Sr2V2O7 (space group P-1) by ML-r2SCAN+U -> net magnetization 0.004 T
ZnNiF4 (space group C2/m) by ML-r2SCAN+U -> net magnetization 0.007 T
VNiRuGe (space group F-43m) by ML-DFT (r2SCAN) -> net magnetization 0.363 T
CuCr4VS8 (space group R3m) by ML-DFT (r2SCAN) -> net magnetization 0.612 T